- 1L-GeSe/RuAl(110): ML-r²SCAN+rVV10 work per unit area to rigidly separate the interface 3.1 J m-2
- 1L-WSSe (S side down)/HfSiS: ML-r²SCAN+rVV10 work per unit area to rigidly separate the interface 0.3 J m-2
- 1L-ZrS$_{2}$/TiN(100): ML-r²SCAN+rVV10 work per unit area to rigidly separate the interface 1.1 J m-2
- 1L-WS$_{2}$/TiSe$_{2}$: ML-r²SCAN+rVV10 work per unit area to rigidly separate the interface 0.3 J m-2
- 1L-antimonene/Pt(100): ML-r²SCAN+rVV10 work per unit area to rigidly separate the interface 2.4 J m-2
- 1L-GeS/Ag(100): ML-r²SCAN+rVV10 work per unit area to rigidly separate the interface 0.8 J m-2
- monolayer HfSe2 on Cu(110): ML-r²SCAN+rVV10 work per unit area to rigidly separate the interface 1.0 J m-2
- 1L-PdSe$_{2}$/Pd(110): ML-r²SCAN+rVV10 work per unit area to rigidly separate the interface 1.9 J m-2